Estimates, from a fitted model

# ML-estimated heat of formation [eV/atom]; ML-estimated coefficient of thermal conductivity [W/(m K)]; ML-estimated Debye temperature θ_D [K]; ML-estimated shear modulus G [GPa]; ML-estimated bulk modulus [GPa]
PtTm2 = -1.0, 7.5, 188, 28.9, 90
Gd0.3Y0.7O2 = -3.4, 3.12, 438, 64, 150
Ba3Er2O5Br2 = -3.3, 1.66, 260, 32.6, 64
AuCo2 = 0.09, 52, 291, 59, 170
As2H3Hg3Tl = 0.11, 1.04, 132, 11.5, 32
Sb4Se5 = -0.24, 0.83, 184, 17.3, 36
SrSO3 (strontium sulfite) = -2.4, 1.81, 355, 28.4, 57
Y3Si2 = -0.8, 2.50, 368, 54, 77
K3Sb7 = -0.30, 1.04, 152, 8.3, 15
Cr0.8P0.2O2 = -2.3, 5.3, 605, 70, 160
Al5As2 = -0.22, 12.1, 384, 38.1, 68
Cu2Hg3Te5 = -0.14, 1.22, 155, 16.8, 45
LaO3Rb3 = -2.2, 1.06, 212, 13.6, 36
Eu3Si4 = -0.67, 2.38, 291, 38.0, 60
TiC0.68Al0.32 = -0.9, 32.1, 764, 127, 160
Ba2Fe3La3Zn = -0.01, 1.60, 138, 11.2, 28
Br4Pd = -0.26, 1.69, 130, 7.2, 15
Cu2Ir6Lu2O15 = -1.4, 5.1, 333, 60, 210
ClEu3O4 = -3.3, 3.85, 315, 46.8, 110
CdZr (space group Pm-3m) = -0.19, 28.7, 261, 36.8, 90
Tb3Te4 = -1.6, 2.79, 198, 28.6, 56
FSSb = -1.2, 1.72, 211, 15.6, 26
As4Zr3 = -1.1, 3.50, 338, 61, 120
SrSb2 = -0.70, 1.25, 203, 19.5, 33